Surrogate-model predictions

Q: What does ML-predicted HSE06 give for a single Be atom replacing Si adjacent to Mg occupying one C site in 3C-SiC?
A: The charge-conserving binding energy for Be_Si(0) + Mg_C(+2) → Be_Si–Mg_C(+2) is 3.53 eV.

Task: estimate the surrogate HSE06 result for the nearest-neighbour pair of substitutional Te on the O site and the In-on-Ga substitution in β-Ga2O3.
Answer: energy gain upon In_Ga(0) + Te_O(+2) → In_Ga–Te_O(+2) 0.03 eV